Estimates, from a fitted model

Each compound, then its ML-estimated static relative permittivity
VMgDySe5: 17.0
MgFeTi2O6: 20.5
NiMn2Sr4O9: 13.6
Hf2Sr3O7: 25.6
CdCl2O4: 7.5
La6Zn4O13: 26.7
BaCaMo2O8: 9.8
Na2TiH6O6: 8.8